Calculated results with some random noise added

{"formula": "fluorite-type CaF₂", "sg": "Fm-3m", "case": "nickel interstitial migration, +2 charge state, unpaired electrons: 2", "xc": "approximate DFT-HSE06", "migration barrier for 3D percolation [eV]": 2.06}
{"formula": "α-quartz SiO₂", "sg": "P3₂21", "case": "zinc interstitial migration, +2 charge state", "xc": "approximate DFT-r2SCAN", "migration energy barrier along the [0 0 1] direction [eV]": 0.34}
{"formula": "hexagonal La₂O₃", "sg": "P-3m1", "case": "vanadium interstitial migration, +2 charge state, unpaired electrons: 3", "xc": "approximate DFT-HSE06", "remark": "The lowest form's or the saddle's largest moves, in the smaller cell and then in HSE06, add up to over 0.8 Å, so HSE06's value is less sure", "migration barrier in the (0 0 1) plane [eV]": 1.32}
{"formula": "In2O3", "sg": "Ia-3", "case": "Al migration by the interstitial mechanism, bixbyite, charge +3", "xc": "approximate DFT-HSE06", "migration barrier for 3D percolation [eV]": 1.65}
{"formula": "fcc Au", "sg": "Fm-3m", "case": "vacancy-assisted diffusion of substitutional vanadium on gold sites", "xc": "approximate DFT-r2SCAN", "migration barrier for 3D percolation [eV]": 0.82}
{"formula": "AlAs", "sg": "F-43m", "case": "B migration by the interstitial mechanism, zinc-blende, charge -1", "xc": "approximate DFT-r2SCAN", "migration barrier for 3D percolation [eV]": 0.81}